These calculated values have been blurred a little, so none is exact.

Estimated transition level above valence band (-1/-2) for O on S's site next to a vacancy of W in 2H-WS2 (P63/mmc) (approximate DFT-HSE06): 0.96 eV.
When Mg on Ga's site next to Si on Ga's site in zinc-blende GaAs (F-43m) is treated with approximate DFT-r2SCAN, the lowest energy found relative to the nearest pair (charge 0, 5.67 Å apart) is about 0.10 eV.
Within approximate DFT-r2SCAN, the segregation energy (from the interior of Ge) for Ge on (110) Si with Zn substitution for either Ge or Si at the interface (1.59 × 10¹⁴ atoms per square centimeter) comes to about 0.14 eV.
Density functional theory with approximate DFT-r2SCAN puts the migration barrier (within the (0 0 1) plane) for Ti migration by the interstitial mechanism in YOF (R-3m, rhombohedral, charge +2, unpaired electrons: 2) (remark: 1 of the search's elastic bands or relaxations gave no result, which could hide a lower path; r2SCAN's barrier changed by +0.44 eV from the smaller supercell to the larger, so it may not be converged in the cell's size; In r2SCAN the search met a form with two or more host atoms on other elements' sites, 3.8 eV under the path's top) at 4.37 eV.
Next is Cl on S's site next to Se on S's site in 2H-MoS2 (P63/mmc) (remark: Cl_S–Se_S(0) has its parts in two layers), where approximate DFT-r2SCAN puts the binding energy (positive if they attract) (Cl_S(0) + Se_S(0) → Cl_S–Se_S(0)) at about -0.41 eV.
With approximate r²SCAN+rVV10 with HSE06 band edges, the electron barrier for 1L-arsenene supported on RuO2 (110) (remark: this method failed a lab check: a barrier's change between two contacts, against spectra) is about 0.65 eV.
